Approximate values: calculated results with some random noise added.

Approximate PBE0 puts the charge-state transition level (4+/3+) referenced to the VBM for Mo on In's site next to Zr on In's site in bixbyite In2O3 (Ia-3) at about 1.5 eV.
The value we adopt for the approximate r²SCAN+rVV10 interface separation energy of YB₂(10-11) (P6/mmm) on a Na(110) (Im-3m) substrate is about 1.1 J/m2.
The approximate r2SCAN barrier height for holes going from GaAs to Ge for the interface between the GaAs film and the Ge(110) substrate is -0.56 eV.
Modelling interstitial Fe (Feᵢ) diffusion in hafnium oxide (#29, polar orthorhombic, q = 0, unpaired electrons: 2) with approximate r2SCAN, one finds that the upper-bound migration barrier for 2D percolation within the (0 1 0) plane is 1.68 eV.
Going by approximate HSE06, the 3D migration barrier for interstitial N (Nᵢ) diffusion in gallium antimonide (#216, zinc-blende, q = -1) (remark: r2SCAN's barrier changed by -0.35 eV from the smaller supercell to the larger, so it may not be converged in the cell's size; The final single points moved r2SCAN's barrier by +0.31 eV, so it depends on the k-points, or on which electronic state a run finds) should be 1.0 eV.
Note that the approximate HSE06 dopant segregation energy (interface minus Si bulk) for the Na interstitial at the interface between Si₀.₅Ge₀.₅ and the Si(001) substrate (1.69×10¹⁴/cm²) (remark: the alloy is an ordered stand-in) is about -0.2 eV.
[approximate r²SCAN (VASP, relaxed, spin orbit: False)] The change in electron barrier height (ΔΦB,n) for In for Si in plane 2 (site 1, with 4 Si as neighbours) at a contact of amorphous Ti0.50Si0.50 on Si, sample 19 is about 0.20 eV.
